Properties predicted by machine learning for possibly hypothetical materials (not first-principles results)

ML-r2SCAN+rVV10 gives antimony telluride (0001) [R-3m] deposited on BiGaO₃(010) [Pcca] (remark: this method failed a lab check) a W_sep of 0.22 J/m².
an ML model of the study of adsorption in HSE06 (starting from r2SCAN's structures) predicts that the (10-10) surface plane of Zr₄CuSe₈ in #156 has an Ead of H using HSE06 of 0.04 eV.
an ML model of a dielectric-dependent hybrid + spin-orbit coupling gives the interface of PbZrₓTi₁₋ₓO₃ (x = 0.75) with Sr₀.₅Pb₀.₅Zr₀.₇₅Ti₀.₂₅O₃, pseudomorphic on Ba₀.₅Pb₀.₅TiO₃(001) (remark: this method failed a lab check) a conduction band offset Ec(Sr₀.₅Pb₀.₅Zr₀.₇₅Ti₀.₂₅O₃) − Ec(PbZr₀.₇₅Ti₀.₂₅O₃) of 0.28 eV.
ML-r2SCAN, quasi-harmonic to first order predicts that InAl₂ZrNa₆Rb₃ in #10 has a direction-averaged linear expansion coefficient αL(300 K) computed with the r2SCAN functional of 33.5 ppm/K.
ML-HSE06 + spin-orbit coupling gives the interface of Si₁₋ₓGeₓ (x = 0.34375) with Si₁₋ₓGeₓ (x = 0.125), pseudomorphic on Si₀.₇₅Ge₀.₂₅(110) (remark: this method failed a lab check) a valence band offset Ev(Si₀.₆₅₆₂₅Ge₀.₃₄₃₇₅) − Ev(Si₀.₈₇₅Ge₀.₁₂₅) of 0.19 eV.
ML-r2SCAN with HSE06 band edges gives Ag3Sn on O-terminated diamond(110) (remark: this method failed a lab check) an n-type SBH of 3.37 eV.
an ML model of a dielectric-dependent hybrid + spin-orbit coupling gives the interface of β-(InₓGa₁₋ₓ)₂O₃ (x = 0.125) with β-Al₀.₇₅In₀.₅Ga₀.₇₅O₃, pseudomorphic on β-AlGaO₃(010) (remark: this method failed a lab check) a valence band offset Ev(β-In₀.₂₅Ga₁.₇₅O₃) − Ev(β-Al₀.₇₅In₀.₅Ga₀.₇₅O₃) of -0.09 eV.
ML-r2SCAN+rVV10 with HSE06 band edges gives Fm-3m CdF2(110) on I41/amd TiO2(101), fit 2 a valence band offset Ev(CdF₂) − Ev(TiO₂) of -1.80 eV.